Surrogate-model predictions

m-HfO2, nearest-neighbor pair of substitutional Sr on the Hf sublattice and Ba on the Hf site / ML-HSE06 (remark: shallow levels aren't counted) / transition level below conduction band (0/-2) 4.14 eV